Estimates, from a fitted model

# ML-estimated maximum zone-centre phonon frequency [cm^-1]; ML-estimated melting point T_m [K]; ML-estimated compression modulus [GPa]
iron titanium oxide (Fe2.71Ti0.29O4) is 687 1673 181
Mg2V1.22Sb0.78O7 is 979 1477 91
Sn0.23Ge0.77Se is 216 805 35.3
Pt3Mo (Cm) is 191 1919 273
cesium sulfide (CsS2) is 545 718 12.2
C7K6Mn3Pd3Sn is 1426 1053 38.4
Ta0.67H0.33N is 1206 2041 267
Na2CsFe0.99Cr0.01F6 is 563 989 39.9